Estimated by a model fitted to DFT

[ML-predicted HSE06] 2H-tungsten diselenide, aluminum–titanium defect pair (Al_W–Ti_W) (remark: shallow levels aren't counted): (1-/2-) thermodynamic transition level above the valence band edge = 0.56 eV
[ML-predicted HSE06] HfO2 (space group Pca21), Cu on Hf's site next to Y on Hf's site (remark: shallow levels aren't counted): (2+/1+) thermodynamic transition level above the valence band edge = 0.41 eV
[ML-HSE06] rock-salt magnesium oxide, potassium–phosphorus defect pair (K_Mg–P_O) (remark: shallow levels aren't counted): (2+/0) thermodynamic transition level above the valence band edge = 1.92 eV
[ML-HSE06] 2H-MoS2 (space group P63/mmc), N on S's site next to a vacancy of Mo: E_bind (N_S^{1-} + V_Mo^{1-} -> (N_S–V_Mo)^{2-}, positive if bound) = -0.14 eV
[ML-HSE06] monoclinic HZO (HfZrO4) (space group Pc), calcium–yttrium defect pair (Ca_Zr–Y_Zr), chemically ordered alloy (remark: shallow levels aren't counted): (1+/0) thermodynamic transition level above the valence band edge = 0.61 eV
[ML-predicted HSE06] rutile SnO2 (space group P42/mnm), In on Sn's site next to interstitial Cl (remark: shallow levels aren't counted): donor ionization energy (1+/0) = 2.08 eV
[ML-predicted HSE06] alpha-quartz silica, sulfur–beryllium defect pair (S_O–Be_i): E_bind (neutral defects, positive if bound) = 0.35 eV
[ML-estimated HSE06] θ-Al2O3 (space group C2/m), P on O's site next to interstitial Al: E_bind (P_O^{3+} + Al_i^{3+} -> (P_O–Al_i)^{6+}, positive if bound) = -2.39 eV
[estimated HSE06] wurtzite gallium nitride, lutetium–tin defect pair (Lu_Ga–Sn_Ga): E_bind (Lu_Ga^{0} + Sn_Ga^{1+} -> (Lu_Ga–Sn_Ga)^{1+}, positive if bound) = -0.03 eV
[ML-HSE06] wurtzite aluminum nitride, sodium–nickel defect pair (Na_i–Ni_i) (remark: shallow levels aren't counted): donor ionization energy (1+/0) = 0.76 eV
[ML-estimated HSE06] rhombohedral lanthanum aluminate (space group R-3c), barium–potassium defect pair (Ba_Al–K_i) (remark: shallow levels aren't counted): (2+/1+) thermodynamic transition level above the valence band edge = 0.89 eV
[estimated HSE06] rutile germanium dioxide (space group P4_2/mnm), strontium–yttrium defect pair (Sr_Ge–Y_Ge) (remark: shallow levels aren't counted): acceptor ionization energy (0/1-) = 1.01 eV